Surrogate-model predictions

formula & space group & case & method & migration barrier [eV] \\
\hline
CSi & P6$_{3}$mc & vanadium interstitial migration, 4H, q=+1 & ML-estimated r2SCAN & 2.95 \\
Al2O3 & - & diffusing Ta interstitials in charge state 0, θ-phase & ML-r2SCAN & 0.77 \\